# Predictions of a model fitted to DFT (not calculations)

According to ML-r2SCAN, PrRuSi (P4/nmm, no. 129) has an imaginary part of the interband dielectric function at 0.75 eV of 25.
At the ML-HSE06+SOC level, Zn0.0625Cd0.9375S/GaAs0.625Sb0.375 on InP(001) shows an estimated band gap of Zn$_{0.0625}$Cd$_{0.9375}$S of 2.1 eV.